# Values estimated by a neural network for possibly hypothetical materials (not calculations)

We ran ML-r2SCAN on WO (R-3m) and found that its interband ε2 (1.25 eV) is 11.3.
We ran ML-r2SCAN on Pd6As2P3Te (C2/m) and found that its interband ε2 (1.25 eV) is 37.5.
We ran ML-r2SCAN on Co2Pd5 (P6_3/mmc) and found that its interband ε2 (1.25 eV) is 40.6.
When VMo (Imma) is calculated with ML-r2SCAN, the interband ε2 (1.25 eV) is 36.8.